ML-hybrid DFT (HSE06) gives the (001) surface of BaTbCuS3 [Pnma] (from the bulk band edges) (remark: 4f levels left out) an IP of 2.92 eV.

ML-r2SCAN+rVV10 gives Pd(111)/Si-terminated CoSi(111) (remark: this method failed a lab check) an ideal work of separation (W_sep) of 3.86 J m-2.

ML-r2SCAN+rVV10 predicts that ScHICl [I222] has a mh* of 1.03 mₑ.

ML-DFT (r2SCAN) gives monoclinic ZrRu2Se5 (zirconium ruthenium selenide) [C2/m] a heat of formation of -0.78 eV/atom.

ML-r2SCAN on a learned potential's paths gives Cu diffusion via vacancies in tetragonal CuGaS2 (copper gallium sulfide) [I-42d] (ion charge: 1, path: the easiest) a migration energy barrier of 1.03 eV.

ML-r2SCAN+rVV10 gives a (001) slab of tetragonal ScHf2Se2 (scandium hafnium selenide) [I4/mmm] a work function φ of 3.81 eV.

ML-DFT (r2SCAN) gives a triclinic Sn4NbGe2OF15(010) slab [P1] an IP of 6.64 eV.

ML-r2SCAN+rVV10 gives monolayer MoTe2 on MoSi2(110) an unrelaxed work of separation W_sep of 0.92 J m-2.

ML-DFT (r2SCAN) gives an orthorhombic SmBS3(100) slab [Pna2_1] (from the bulk band edges) (remark: 4f levels left out) an IP of 6.29 eV.

ML-r2SCAN+U predicts that tetragonal Mn2Ti2Sc4Mg2O15 [I4_1/amd] has a predicted band gap of 1.58 eV.

ML-r2SCAN+rVV10 with HSE06 band edges predicts that an Ag(111)/SnWO4(010) stack (remark: this method failed a lab check) has an n-type Schottky barrier height of 0.18 eV.

ML-r2SCAN+U predicts that CoMgTa4O12 [P3m1] (remark: without LO-TO splitting) has a top zone-centre optical mode of 918 cm^-1.

ML-DFT (r2SCAN) predicts that triclinic In2Cr3O12 (indium chromium oxide) [P-1] has a heat of formation of -1.77 eV/atom.

ML-DFT (r2SCAN) gives cubic Zr-Ti-Zn-Ga compound Zr5Ti15Zn14Ga2 [Fm-3m] a predicted band gap of 0.00 eV.

ML-hybrid DFT (HSE06) predicts that monoclinic Si8H7ClS3 [P2_1] has a predicted band gap of 3.17 eV.

ML-DFT (r2SCAN) predicts that crystalline SiHf on amorphous ZrO2 (remark: a learned potential made the glass; this method failed a lab check) has an effective work function of 3.76 eV.

ML-r2SCAN+rVV10 predicts that a (-311) slab of triclinic Hg3Bi2P4 (mercury bismuth phosphide) [P1] has a work function φ of 4.45 eV.

ML-r2SCAN+rVV10 with HSE06 band edges gives 1L h-BN on a Ti2CCl2 electrode (remark: this method failed a lab check) an n-type Schottky barrier height of 3.68 eV.

ML-DFT (r2SCAN) gives tetragonal Sr-Au-Sn compound SrAu4Sn2 [P4/nmm] a shear modulus of 15.0 GPa.

ML-r2SCAN+rVV10 gives a (110) slab of cubic RbWO3 (rubidium tungsten oxide) [Pm-3m] a work function φ of 3.35 eV.

ML-r2SCAN+rVV10 gives triclinic C10H4Br2O3 [P-1] a mh* of 4.9 mₑ.

ML-r2SCAN with HSE06 band edges gives a Pb dopant on a Bi site in monoclinic Bi2Si2O7 [C2/m] (remark: further charges may be stable) a charge-state transition level (0/−) referenced to the VBM of 1.00 eV.

ML-r2SCAN with hybrid band edges predicts that a-As0.9Ta0.1O2.5 deposited on InP (remark: a learned potential made the glass; this method failed a lab check) has a conduction band offset (As0.9Ta0.1O2.5 relative to InP) of 1.79 eV.

ML-HSE06+SOC gives the AlGaP (68.75% Al)/GeSn (3.125% Sn) interface (substrate: GaAs(001)) (remark: this method failed a lab check) a valence band offset Ev(Al0.6875Ga0.3125P) − Ev(Ge0.96875Sn0.03125) of -1.40 eV.

ML-r2SCAN with HSE06's shift gives amorphous P/B-doped SiO2 (15 cation % P and 4 cation % B) (remark: a learned potential made the glass; this method failed a lab check) a predicted E_Tauc of 7.94 eV.

ML-DFT (r2SCAN) predicts that tetragonal Cr-Pb compound CrPb2 [I4/mcm] has a free-carrier plasma frequency of 3.75 eV.

ML-r2SCAN+rVV10 with HSE06 band edges predicts that Pt3Sn(111) on Li2O(111) (antifluorite structure) has an n-type Schottky barrier height of 5.10 eV.

ML-r2SCAN+U predicts that tetragonal Co3Sb4As2O18 [P4_2/mnm] has a conduction-band effective mass of 0.33 mₑ.

ML-r2SCAN+D3 predicts that amorphous antimony-selenium (13 at.% Sb and 87 at.% Se) (remark: a learned potential made the glass) has an energy of formation of 0.04 eV/atom.

ML-r2SCAN+rVV10 gives orthorhombic ScSBr [Pmmn] a conduction-band effective mass of 1.45 mₑ.

ML-r2SCAN+rVV10 gives triclinic Po4B6Sb4BrN6Cl3 [P-1] a shear modulus of 19.9 GPa.

ML-hybrid DFT (HSE06) gives rhombohedral K2TaNbO6 (potassium tantalum niobium oxide) [R3m] a predicted band gap of 3.65 eV.